According to ML-r²SCAN+rVV10, Rb6Ba6In5AlP12 in P21212 has a B_0 of 32.4 GPa.
At the ML-r²SCAN level, Hf₃V₂Si₃ in Amm2, #38 shows a B_0 of 156 GPa.
According to ML-r²SCAN, Zn3Al in P-6m2 has a B_0 of 85 GPa.
At the ML-r²SCAN level, ScMg11Zn in C2/m shows a B_0 of 43.7 GPa.
At the ML-r²SCAN level, RhRePt₆ in Fm-3m, #225 shows a B_0 of 285 GPa.
At the ML-r²SCAN level, Rh3ZnAl4 in Amm2 shows a B_0 of 174 GPa.
At the ML-r²SCAN+rVV10 level, K₄Na₃Be₄AgI₁₆ in P2₁/m, #11 shows a B_0 of 14.3 GPa.
At the ML-r²SCAN level, MgBe3C2 in P63mc shows a B_0 of 165 GPa.
According to ML-r²SCAN, ZnV₂O₆ in P-3, #147 has a B_0 of 124 GPa.
At the ML-r²SCAN level, Ba₂ScAl₂ in P4/mbm, #127 shows a B_0 of 28.5 GPa.
At the ML-r²SCAN level, La₃Ni₃Sc₇ in Amm2, #38 shows a B_0 of 54 GPa.
According to ML-r²SCAN, AuTl in P6₃/mmc, #194 has a B_0 of 63 GPa.